# Estimates from a network trained on simulations

1. a-ZrO2 covered by GaW: ML-r²SCAN (remark: a learned potential made the glass) work of separation W_sep without relaxation 0.96 J m-2